Rough figures, taken from calculations and perturbed at random

crystal & space group & system & theory & remark & migration energy (along [0 1 0]) [eV] \\
\hline
Ga2O3 & C2/m & -1 state of Br in interstitial configuration, β-phase & approximate r2SCAN & In r2SCAN a form with the displaced host atom further from the guest, or the host further rearranged, lies up to 0.2 eV below the lowest compact form & 0.89 \\